Surrogate-model predictions

Compound	System	Theory	Remark	Result
monoclinic HfO2	Cd on Hf's site next to S on O's site	surrogate HSE06	shallow levels aren't counted	ε(+2/0) referenced to the valence band edge 2.21 eV
α-quartz SiO2	one N atom in an interstitial position paired with Al substituting for Si at nearest-neighbour distance	estimated HSE06	-	Fermi-level-dependent binding energy at the conduction band's bottom -1.11 eV
3C-SiC	first-neighbour pair formed by interstitial H and Mg substituting for C	ML-estimated HSE06	-	binding energy (positive if they attract) (between neutral defects) 3.08 eV
ZrO2	mobile interstitial Mn in the 0 charge state, tetragonal	ML-r2SCAN	-	rate-limiting migration barrier 1.61 eV